Predictions of a model fitted to DFT for possibly hypothetical materials.

1. iron phosphate (FePO4) (space group Imma): ML-r²SCAN (remark: without LO-TO splitting) highest-frequency Γ mode without LO–TO splitting 1155 cm^-1